## β-Al₁.₅In₀.₂₅Ga₀.₂₅O₃–β-Al₀.₇₅In₀.₂₅GaO₃ heterointerface on β-In₀.₂₅Ga₁.₇₅O₃(2̄01)
an ML model of a dielectric-dependent hybrid + spin-orbit coupling results
remark: this method failed a lab check
conduction band offset ΔEc (positive if lower in the first layer): -0.46 eV

## Ba₀.₅Sr₀.₅ZrO₃–AgNbO₃ heterointerface on LaScO₃(001)
an ML model of a dielectric-dependent hybrid + spin-orbit coupling results
remark: this method failed a lab check
conduction band offset ΔEc (positive if lower in the first layer): -2.12 eV

## β-Al₁.₂₅In₀.₅Ga₀.₂₅O₃–β-Al₁.₅In₀.₂₅Ga₀.₂₅O₃ heterointerface on β-Ga₂O₃(010)
an ML model of a dielectric-dependent hybrid + spin-orbit coupling results
remark: this method failed a lab check
conduction band offset ΔEc (positive if lower in the first layer): 0.58 eV

## β-Al₀.₇₅In₀.₂₅GaO₃–β-(Al₀.₆₂₅Ga₀.₃₇₅)₂O₃ heterointerface on β-Al₀.₅In₀.₂₅Ga₁.₂₅O₃(010)
an ML model of a dielectric-dependent hybrid + spin-orbit coupling results
remark: this method failed a lab check
conduction band offset ΔEc (positive if lower in the first layer): 0.75 eV

## KTa₀.₅Nb₀.₅O₃–NaTa₀.₅Sb₀.₅O₃ heterointerface on SrHf₀.₇₅Ti₀.₂₅O₃(001)
an ML model of a dielectric-dependent hybrid + spin-orbit coupling results
remark: this method failed a lab check
conduction band offset ΔEc (positive if lower in the first layer): 0.99 eV

## PbTiO₃–Ba₀.₅Sr₀.₅HfO₃ heterointerface on PrScO₃(001)
an ML model of a dielectric-dependent hybrid + spin-orbit coupling results
remark: this method failed a lab check
conduction band offset ΔEc (positive if lower in the first layer): 2.21 eV

## NaTaO₃–SrSnO₃ heterointerface on SrHfO₃(001)
an ML model of a dielectric-dependent hybrid + spin-orbit coupling results
remark: this method failed a lab check
conduction band offset ΔEc (positive if lower in the first layer): -0.32 eV

## SrHfO3/BaTiO3 on La0.5Y0.5ScO3(001)
an ML model of a dielectric-dependent hybrid + spin-orbit coupling results
remark: this method failed a lab check
conduction band offset ΔEc (positive if lower in the first layer): -2.37 eV

## β-Al₀.₅In₀.₅GaO₃–β-(Al₀.₂₅Ga₀.₇₅)₂O₃ heterointerface on β-Al₀.₇₅Ga₁.₂₅O₃(001)
an ML model of a dielectric-dependent hybrid + spin-orbit coupling results
remark: this method failed a lab check
conduction band offset ΔEc (positive if lower in the first layer): 0.53 eV

## KNb₀.₇₅Sb₀.₂₅O₃–CaSnO₃ heterointerface on LaScO₃(001)
an ML model of a dielectric-dependent hybrid + spin-orbit coupling results
remark: this method failed a lab check
conduction band offset ΔEc (positive if lower in the first layer): 0.86 eV

## BaZrO₃–LaSc₀.₇₅In₀.₂₅O₃ heterointerface on SrHfO₃(001)
an ML model of a dielectric-dependent hybrid + spin-orbit coupling results
remark: this method failed a lab check
conduction band offset ΔEc (positive if lower in the first layer): 1.48 eV

## Y₀.₅Bi₀.₅Al₀.₅Lu₀.₅O₃–AgNbO₃ heterointerface on LSAT(001)
an ML model of a dielectric-dependent hybrid + spin-orbit coupling results
remark: this method failed a lab check
conduction band offset ΔEc (positive if lower in the first layer): -2.14 eV

## Ba₀.₅Ca₀.₅HfO₃–Sr₀.₅Ca₀.₅ZrO₃ heterointerface on NdScO₃(001)
an ML model of a dielectric-dependent hybrid + spin-orbit coupling results
remark: this method failed a lab check
conduction band offset ΔEc (positive if lower in the first layer): -0.02 eV

## KNbO₃–PbTiO₃ heterointerface on PbSnO₃(001)
an ML model of a dielectric-dependent hybrid + spin-orbit coupling results
remark: this method failed a lab check
conduction band offset ΔEc (positive if lower in the first layer): 0.35 eV

## PbHfO₃–PbTi₀.₂₅Ge₀.₇₅O₃ heterointerface on SrTiO₃(001)
an ML model of a dielectric-dependent hybrid + spin-orbit coupling results
remark: this method failed a lab check
conduction band offset ΔEc (positive if lower in the first layer): -0.44 eV

## β-Al₀.₅In₀.₅GaO₃–β-AlIn₀.₅Ga₀.₅O₃ heterointerface on β-In₀.₂₅Ga₁.₇₅O₃(010)
an ML model of a dielectric-dependent hybrid + spin-orbit coupling results
remark: this method failed a lab check
conduction band offset ΔEc (positive if lower in the first layer): 0.15 eV

## β-Al₁.₅In₀.₂₅Ga₀.₂₅O₃–β-Al₁.₂₅In₀.₅Ga₀.₂₅O₃ heterointerface on β-Ga₂O₃(010)
an ML model of a dielectric-dependent hybrid + spin-orbit coupling results
remark: this method failed a lab check
conduction band offset ΔEc (positive if lower in the first layer): -0.57 eV

## KTa₀.₂₅Sb₀.₇₅O₃–PbZrO₃ heterointerface on K₀.₅Ag₀.₅Nb₀.₇₅Sb₀.₂₅O₃(001)
an ML model of a dielectric-dependent hybrid + spin-orbit coupling results
remark: this method failed a lab check
conduction band offset ΔEc (positive if lower in the first layer): 1.71 eV

## β-Al₀.₇₅In₀.₂₅GaO₃–β-Al₁.₅In₀.₂₅Ga₀.₂₅O₃ heterointerface on β-Al₁.₂₅Ga₀.₇₅O₃(001)
an ML model of a dielectric-dependent hybrid + spin-orbit coupling results
remark: this method failed a lab check
conduction band offset ΔEc (positive if lower in the first layer): 0.48 eV

## PbHfO₃–BaSn₀.₅Ge₀.₅O₃ heterointerface on PbZrO₃(001)
an ML model of a dielectric-dependent hybrid + spin-orbit coupling results
remark: this method failed a lab check
conduction band offset ΔEc (positive if lower in the first layer): -2.60 eV

## LaAl₀.₂₅Ga₀.₇₅O₃–KTa₀.₅Nb₀.₅O₃ heterointerface on Sr₀.₅Ca₀.₅SnO₃(001)
an ML model of a dielectric-dependent hybrid + spin-orbit coupling results
remark: this method failed a lab check
conduction band offset ΔEc (positive if lower in the first layer): -2.33 eV

## BaTi₀.₅Ge₀.₅O₃–SrHfO₃ heterointerface on PbZr₀.₅Ti₀.₅O₃(001)
an ML model of a dielectric-dependent hybrid + spin-orbit coupling results
remark: this method failed a lab check
conduction band offset ΔEc (positive if lower in the first layer): 1.68 eV

## β-(Al₀.₇₅Ga₀.₂₅)₂O₃–β-(Al₀.₇₅In₀.₂₅)₂O₃ heterointerface on β-Ga₂O₃(001)
an ML model of a dielectric-dependent hybrid + spin-orbit coupling results
remark: this method failed a lab check
conduction band offset ΔEc (positive if lower in the first layer): -0.44 eV

## NaNbO3/AgSbO3 on SrTi0.75Ge0.25O3(001)
an ML model of a dielectric-dependent hybrid + spin-orbit coupling results
remark: this method failed a lab check
conduction band offset ΔEc (positive if lower in the first layer): -1.72 eV